Estimates, from a fitted model

Columns: ML-estimated volume modulus [gigapascals]; ML-estimated enthalpy of formation ΔH_f [eV/atom]
BiTeF = 35.5 -1.13
KHO2 = 27.7 -1.10
Mn0.95Rh0.05 = 122 -0.08
Ir7B3 = 338 -0.17
K2LiSc0.98Cr0.02F6 = 47.8 -3.62
CuNiAsF = 96 -0.87
Mg0.95Fe0.05CrB2O7 = 63 -2.36
CsPdCl3 = 14.5 -1.38
CeNb0.8Co0.2O2 = 155 -2.95
AgH = 55 0.19
Fe2H3BrO3 = 40.3 -1.20
TbFe4Al8 = 120 -0.39
Fe2.892V0.1O4 = 183 -1.70
TmBiO3 = 90 -2.56
Zn0.58Ni0.396Al0.044Pt0.98 = 207 -0.42
VCuGa = 136 -0.17